Surrogate-model predictions

- Pd3B (001) [Pnma] on Cu3TaS4 (110) [P-43m]: ML-predicted r2SCAN+rVV10 (remark: this method failed a lab check: work of separation) W_sep 1.4 J/m²